Compound; Symmetry; Theory; Effective mass (holes) [m0]
YRhS3; P-1; ML-r²SCAN; 1.1
trigonal AlSiAs; P3m1, #156; ML-r²SCAN; 0.5